Machine-learning estimates, not calculations

When orthorhombic Ta5B6(010) on a hexagonal Pd2Ge(10-10) substrate is calculated with surrogate r2SCAN+rVV10, the W_sep is 3.97 J/m2.
When tetragonal TiGa3(112) on a NaCl-type InTe(111) substrate is calculated with surrogate r2SCAN+rVV10, the W_sep is 1.16 J/m2.
When cubic TiC(100) on a cubic RbHgF3(100) substrate is calculated with surrogate r2SCAN+rVV10 (remark: this method failed a lab check: work of separation), the W_sep is 2.15 J/m2.
When P63/mmc Ti2AlN(0001) on Im-3m Fe(110) is calculated with surrogate r2SCAN+rVV10, the W_sep is 5.3 J/m2.
When α-V3S(101) on a cubic TbHg(111) substrate is calculated with surrogate r2SCAN+rVV10, the W_sep is 2.93 J/m2.
When Fm-3m HfB12(100) on I4/mmm TaNi2(001) is calculated with surrogate r2SCAN+rVV10, the W_sep is 5.55 J/m2.
When CuAu-type NbIr(110) on a tetragonal ZrS(001) substrate is calculated with surrogate r2SCAN+rVV10, the W_sep is 2.4 J/m2.
When orthorhombic Ag2O3(010) on a NaCl-type NaH(100) substrate is calculated with surrogate r2SCAN+rVV10, the W_sep is 2.56 J/m2.
When B2 LiTl(110) on an orthorhombic SrZrO3(010) substrate is calculated with surrogate r2SCAN+rVV10 (remark: this method failed a lab check: work of separation), the W_sep is 1.04 J/m2.
When hexagonal WB2(0001) on a hexagonal LiO(0001) substrate is calculated with surrogate r2SCAN+rVV10 (remark: this method failed a lab check: work of separation), the W_sep is 6.69 J/m2.
When InSe(0001) (P63/mmc) on an orthorhombic SrZnO2(001) substrate is calculated with surrogate r2SCAN+rVV10, the W_sep is 0.45 J/m2.
When P63/mmc Pt2B(0001) on I4/mmm Ba2ZrS4(001) is calculated with surrogate r2SCAN+rVV10 (remark: this method failed a lab check: work of separation), the W_sep is 1.4 J/m2.